Estimated by a model fitted to DFT

Q: What does estimated r2SCAN give for interstitial P atoms with charge +3 in GaAs in F-43m (zinc-blende)?
A: The long-range migration barrier is 1.34 eV.

Q: What does surrogate HSE06 give for a complex of I substituting for N and a Li atom occupying a Ga site in wurtzite GaN?
A: The defect-pair binding energy for I_N(+2) + Li_Ga(-2) → I_N–Li_Ga(0) is 3.17 eV.